Neural-network predictions for known or invented materials (not first-principles results)

ML-r2SCAN+rVV10 gives amorphous Nb71Zr15Si14 oxide (remark: a learned potential made the glass) a Young's modulus of 71 GPa.
ML-r2SCAN+rVV10 predicts that amorphous In65La35 oxide (remark: a learned potential made the glass) has a Young's modulus of 91 GPa.
ML-r2SCAN+rVV10 predicts that a-Mo₄₆Ag₂₇N₂₇ (at.%, 2.682 g/cm3) (remark: a learned potential made the glass) has a Young's modulus of 176 GPa.
ML-r2SCAN+rVV10 gives a-Hf₀.₈₁La₀.₁₉O₀.₉₃₃N₀.₆₄₈ (remark: a learned potential made the glass) a Young's modulus of 138 GPa.